A fitted model's guesses for possibly hypothetical materials.

Compound, Theory, Remark, Energy of formation (E_form) [eV per atom]
amorphous Si0.65Ta0.35O2.175, ML-r2SCAN, a learned potential made the glass, -2.92
amorphous Y36Al32Si18Ta14 oxide, ML-r2SCAN, a learned potential made the glass, -3.32
amorphous Mg0.43Al0.25Ta0.2Si0.12O1.545, ML-r2SCAN, a learned potential made the glass, -2.98
amorphous Si69Sr31 oxynitride with 17% N, ML-r2SCAN, a learned potential made the glass, -2.71
amorphous Sb77Ti14Sc9 oxide, ML-r2SCAN, a learned potential made the glass, -2.04
amorphous Si0.12As0.35Se0.13S0.4, ML-r2SCAN+D3, a learned potential made the glass, -0.22
amorphous Ga0.05Ge0.06Si0.02Te0.87, ML-r2SCAN+D3, a learned potential made the glass, 0.06
amorphous Sb0.19Te0.09Se0.72, ML-r2SCAN+D3, a learned potential made the glass, -0.01
amorphous Sb0.35Te0.15Se0.5, ML-r2SCAN+D3, a learned potential made the glass, -0.13
amorphous Ge0.31Si0.15Te0.47Se0.07, ML-r2SCAN+D3, a learned potential made the glass, 0.03
amorphous Ga37Si20Se43, ML-r2SCAN+D3, a learned potential made the glass, -0.39
amorphous Si0.78Al0.22O1.89, ML-r2SCAN, a learned potential made the glass, -2.93
amorphous Si75Mg13Y12 oxide, ML-r2SCAN, a learned potential made the glass, -3.01
amorphous Si0.38Ta0.36Ti0.16La0.1O2.13, ML-r2SCAN, a learned potential made the glass, -3.02
"amorphous SiTaYOxNy (Si:Ta:Y = 40:37:23, O:N = 60:40)", ML-r2SCAN, a learned potential made the glass, -2.31
amorphous Sb68Ta22Y10 oxynitride with 30% N, ML-r2SCAN, a learned potential made the glass, -1.67
amorphous Ga0.16Sb0.07Te0.62Se0.15, ML-r2SCAN+D3, a learned potential made the glass, -0.12
amorphous Ge0.46Si0.15Te0.07S0.32, ML-r2SCAN+D3, a learned potential made the glass, -0.12
amorphous Ge0.23Sb0.19Se0.58, ML-r2SCAN+D3, a learned potential made the glass, -0.17
amorphous Si61Y36Nb3 oxynitride with 27% N, ML-r2SCAN, a learned potential made the glass, -2.70
amorphous Si0.16As0.27Te0.57, ML-r2SCAN+D3, a learned potential made the glass, 0.07
amorphous Ge0.2Si0.17Sb0.07Se0.56, ML-r2SCAN+D3, a learned potential made the glass, -0.23
amorphous Si74Pm26 oxide, ML-r2SCAN, a learned potential made the glass, -3.09
amorphous La0.7Si0.19Al0.07Sc0.04O1.595, ML-r2SCAN, a learned potential made the glass, -3.47